Estimates, from a fitted model

Columns: ML-estimated bandgap [electron-volts]; ML-estimated formation enthalpy [eV atom⁻¹]
CdRh2S4, 1.31, -0.61
Na0.95K0.05Br, 6.95, -1.88
CeSc3B3.68Fe0.32O12, 3.33, -3.32
K0.09Na2.91MoClO4, 4.66, -2.15
TiGaCo3Se4, 0.48, -0.67
TaBi4IO8, 2.43, -1.66
Li0.9Zn0.13Ga0.1Ge1.87N3, 3.69, -0.50
Zr1.3P0.7N3.03O0.12, 3.01, -1.41
Na2Cd(SiS3)2 (space group #43), 3.35, -1.04
Cs2NaInBr2.4Cl3.6, 4.15, -1.88
Ba2V2Se2O11, 3.08, -2.22
K2BaMn2O9 (space group #2), 1.59, -1.79
Cu1.85Zn1.1SnS1.64Mo2.46, 0.64, -0.32
MgAg2PbS4, 1.63, -0.54
Zn5SeS2Br4O9, 4.59, -1.49
NbTlBr4O (space group #5), 2.04, -1.35